Q: What does ML-DFT-HSE06 give for CaNiO4Y (space group I4mm)?
A: The predicted band gap Eg is 0.0 eV.

Task: estimate the ML-DFT-HSE06 result for AgSbSe (space group Pnma).
Answer: predicted band gap Eg 0.4 eV